Estimates for ideal, clean interfaces

According to ML-r2SCAN+rVV10, Fe2P-type Pd2Si (0001) covered by hexagonal NiSb (10-11) has a W_sep of 2.65 J m-2.
At the ML-r2SCAN+rVV10 level, Ag (001) on TiC (110) (rock salt structure) (remark: this method has passed no lab check, and failed one on pairs that react) shows a W_sep of 2.35 J m-2.